Surrogate-model predictions

At the ML-r2SCAN level, the Zn_Si-V_Si pair, q = 0 in SiC [F-43m] (3C) shows a diffusion barrier of 5.32 eV.